Machine-learning estimates, not calculations

Formula  Functional  Remark  Ideal work of separation (W_sep) [J/m2]
Pb(100)/CaHCl(001)  surrogate r2SCAN+rVV10  this method failed a lab check: work of separation  0.22
MgAl2O4(111)/ScAl3N4(010) [wurtzite (11-20)]  surrogate r2SCAN+rVV10  -  2.42
WC(10-10)/SrPd2(100)  surrogate r2SCAN+rVV10  -  3.22
P4mm BaTiO3(100) on Cmc21 SrBi2Ta2O9(100)  surrogate r2SCAN+rVV10  -  1.63